Machine-learning estimates, not calculations

formula; symmetry; case; theory; migration barrier [eV]
BeO; P6_3mc; tantalum diffusing interstitially, wurtzite, doubly positive; ML-estimated r²SCAN; 2.04
SiC; P63mc; P migration by the interstitial mechanism, 4H, charge 0; estimated HSE; 1.65